Estimates, from a fitted model

Columns: ML-estimated φ [eV]; ML-estimated Debye temperature [K]; ML-estimated bulk modulus [GPa]
BaGa₆, 3.68 290 54
La0.65Sr0.35B6 (Pm-3m), 2.55 796 170
CoB₆, 5.37 966 224
Nb0.435V0.435B2, 4.56 957 256
PrB5.81Ga0.06, 3.07 681 168
Y₂Ga₃Pt, 3.46 308 96
Y₃Sn₇Ru₃, 4.16 261 102
ZrO₁.₇Se₀.₃, 4.69 490 170
La₂Mn, 2.93 153 30.9
NaGaSi₃S₈, 5.21 287 27.7
Cd(SbTe₂)₂, 5.00 159 34.7
CaSi₄ (I4/mmm), 4.11 487 73
MgNi₃Sb₆S₁₉, 5.15 265 36.6
potassium pentafluorodistannate(II), 4.73 215 20.7
AgTe₂, 5.00 167 47.1
Cr₀.₆₀₉₆Mo₀.₁₅₂₄B₂ (P6/mmm), 5.10 943 235
VNa₂, 2.86 209 15.5
In₂GeTe₄ (R3̄m), 4.80 166 29.3
Sm₉Ga₅, 3.09 219 54
ordered Cd₀.₂Mg₀.₈Se₀.₂Te₀.₈, 4.85 191 41.1
CaV₆, 3.38 341 111
MnNiO2, 4.79 529 165
K₃Bi₂Br₉, 4.91 132 13.8
Ce₀.₅₅Ca₀.₄₅B₆, 2.77 809 176